Learned estimates of DFT results for possibly hypothetical materials (not simulated directly)

ML-r2SCAN with HSE06 band edges gives the Nb3Pt/InGaP2(001) metal-semiconductor junction (remark: this method failed a lab check) a Schottky barrier height for electrons of 0.76 eV.
ML-r2SCAN on a learned potential's paths predicts that Vac_Ga migration in orthorhombic TiGa (Immm) (path: the easiest) has a diffusion barrier of 0.62 eV.
ML-DFT (r2SCAN) predicts that trigonal Y2O2S (P-3m1) (temperature: 300 K) has a phonon thermal conductivity of the isotopically pure crystal of 16.8 W/mK.
ML-r2SCAN+rVV10 with HSE06 band edges predicts that the trigonal Li2ZrF6(10-10)/cubic CeO2(110) heterointerface has an E_v(Li2ZrF6) - E_v(CeO2) of -3.61 eV.
ML-hybrid DFT (HSE06) predicts that Ba15Sc2Mn10Ga3O45 (P4/nmm) has an estimated bandgap energy of 0.06 eV.
ML-r2SCAN+rVV10 predicts that amorphous Bi18Te82 (at.%) (remark: a learned potential made the glass) has a density of 6.08 g/cm^3.
ML-r2SCAN+rVV10 gives Pm-3m LaZn(100) on Fm-3m Cu(111), fit 4 (remark: this method failed a lab check) an ideal work of separation of 2.75 J/m2.
ML-r2SCAN with HSE06 band edges predicts that Nb substituting for Hf (Nb_Hf) in tetragonal HfSiO4 (I41/amd) (remark: further charges may be stable) has a (-/0) level relative to the valence band maximum of 5.61 eV.
ML-r2SCAN with HSE06 band edges predicts that Zr3Ir on β-Ga2O3(-201) (remark: this method failed a lab check) has a Schottky barrier height for electrons of -0.24 eV.
ML-DFT (r2SCAN) predicts that Mg4Zn3PtS8 (Pna21) has a static ε_r of 8.2.
ML-DFT (r2SCAN) gives Ag4In4MoO4(SeO4)7 (Cm) an estimated bandgap energy of 1.62 eV.
ML-DFT (r2SCAN) predicts that amorphous Ti45Zr30B25 (remark: a learned potential made the glass) has a density of 5.30 g/cm^3.
ML-DFT (r2SCAN) gives monoclinic HfTaNb4 (C2/m) an intraband plasma frequency of 6.13 eV.
ML-DFT (PBEsol) gives the orthorhombic Sc6Au5In (110) surface (Immm) an electron work function of 3.62 eV.
ML-r2SCAN+rVV10 predicts that amorphous Ca54Al24Y22 oxynitride with 39% N (remark: a learned potential made the glass) has a density of 3.47 g/cm^3.
ML-DFT (r2SCAN) gives the cubic K3NaTa4O12 (211) surface (Im-3m) an E_ads of OH (r2SCAN) of 0.86 eV.